Machine-learning estimates, not calculations

{"formula": "C", "sg": "Fd-3m", "case": "interstitial Ti diffusion, diamond-cubic, charge +1", "xc": "ML-r2SCAN", "migration enthalpy [eV]": 1.93}
{"formula": "Ge", "sg": "Fd-3m", "case": "mobile interstitial Ta [0], diamond-cubic", "xc": "ML-estimated r2SCAN", "long-range migration barrier [eV]": 1.78}
{"formula": "anatase TiO2", "case": "Ag_Ti-F_O complex", "xc": "ML-HSE06", "binding energy of the neutral pair [eV]": 3}
{"formula": "C-type Sc2O3", "case": "defect pair of substitutional antimony on the scandium site and interstitial vanadium", "xc": "ML-predicted DFT-HSE06", "binding energy (positive if they attract) (Sb_Sc(+2) + vanadium_i(+3) → Sb_Sc–vanadium_i(+5)) [eV]": -1.33}
{"formula": "4H-SiC", "case": "Ga on C's site next to interstitial F", "xc": "estimated HSE06", "remark": "shallow levels aren't counted", "transition level above valence band (0/-1) [eV]": 1.53}
{"formula": "SiGe", "case": "+2 state of diffusing Ru interstitials, ordered zinc-blende", "xc": "ML-r2SCAN", "migration energy [eV]": 1.25}
{"formula": "β-Si3N4", "case": "nearest-neighbor pair of an Al_Si substitution and substitutional Al on the Si sublattice", "xc": "estimated HSE06", "binding energy (positive if they attract) (Al_Si(-1) + Al_Si(-1) → Al_Si–Al_Si(-2)) [eV]": -0.75}
{"formula": "ZnTe", "case": "Sn_Zn–V_Zn complex [-2], zinc-blende", "xc": "ML-predicted HSE06", "diffusion barrier [eV]": 1.48}
{"formula": "diamond cubic Si", "case": "interstitial Cl atom immediately neighbouring Au at a site normally held by Si", "xc": "surrogate HSE06", "charge-conserving binding energy for Au_Si(-1) + Cl_i(0) → Au_Si–Cl_i(-1) [eV]": 1.43}
{"formula": "α-quartz SiO2", "sg": "P3221", "case": "Ba_Si-V_Si pair", "xc": "ML-predicted HSE06", "remark": "shallow levels aren't counted", "-1/-2 thermodynamic level (from VBM) [eV]": 3.58}
{"formula": "polar orthorhombic HfO2", "case": "substitutional W on the Hf site paired with Y occupying one Hf site at nearest-neighbour distance", "xc": "estimated HSE06", "binding energy of the -1 complex [eV]": 0.06}
{"formula": "WSe2", "sg": "P63/mmc", "case": "Ti migration by the interstitial mechanism, bulk 2H, charge 0", "xc": "ML-predicted HSE06", "migration enthalpy [eV]": 1.47}